# Properties predicted by machine learning for known or invented materials (not first-principles results)

Calculations on amorphous In60Pt32S8 oxide with ML-r²SCAN+rVV10 (remark: a learned potential made the glass) yield a formation energy of -1.69 eV/atom. With ML-r²SCAN+rVV10, we obtain for amorphous Si86C14 at 2.336 g/cm³ (remark: a learned potential made the glass) a formation energy of 0.29 eV/atom. Calculations on a-C$_{76}$Ni$_{21}$Si$_3$ (2.972 g/cm3) with ML-r²SCAN+rVV10 (remark: a learned potential made the glass) yield a formation energy of 0.52 eV/atom. Calculations on a-SiBO$_x$N$_y$ (Si:B = 92:8, O:N = 95:5) with ML-r²SCAN+rVV10 (remark: a learned potential made the glass) yield a formation energy of -2.83 eV/atom. Calculations on a-W$_{0.53}$P$_{0.29}$Ba$_{0.1}$Si$_{0.08}$O$_{2.575}$ with ML-r²SCAN+rVV10 (remark: a learned potential made the glass) yield a formation energy of -2.40 eV/atom. With ML-r²SCAN+rVV10, we obtain for a-Hf$_{0.77}$Ba$_{0.13}$Ti$_{0.1}$O$_{1.87}$ (remark: a learned potential made the glass) a formation energy of -3.67 eV/atom. With ML-r²SCAN+rVV10, we obtain for a-Ta$_{0.65}$Hf$_{0.19}$Al$_{0.16}$O$_{2.245}$ (remark: a learned potential made the glass) a formation energy of -3.17 eV/atom. Calculations on a-Te$_{0.86}$Zr$_{0.08}$Lu$_{0.06}$O$_{1.97}$ with ML-r²SCAN+rVV10 (remark: a learned potential made the glass) yield a formation energy of -1.42 eV/atom.